Estimates, from a fitted model

Table. ML-estimated formation enthalpy [eV/at.].
cubic Nb3Co (Pm-3n) = -0.09
Cr0.8Fe0.2Si2 = -0.27
Ce2V2SiO6 = -3.1
BrCo = -0.48
TbBrO = -3.3
Ce4O9 = -3.8
Pr2Mn2BiP = -0.9
Cu2OsO2F7 = -1.7
H2P2O4 = -1.6
CuNb2 = 0.02
C2/c PdCl6S2 = -0.43
Cu2Sn2O7 = -1.3
Cs2IrBr6 = -1.2
cubic Cu17Mg4 (F-43m) = -0.08
Pt2GaP = -0.58
AlHTe = -0.34
SeSb2 = -0.15
Mn2FeS5 = -0.73
Fe2Sb = 0.02
In3Se4 = -0.61
In3Pd = -0.38
P2Mo2O3 = -1.5
Rb2NaGdTc2Cl14 = -1.7
Na3MoN3 = -0.47
NaCaO2 = -2.3
Gd2TeCl4 = -2.4
orthorhombic Ni0.96Fe0.04SeO4 (Cmcm) = -1.0
KBCl4 = -1.6
B0.8444Pt3.3776C = -0.04
Ni2MnCl6 = -1.2
BaMg3 = -0.08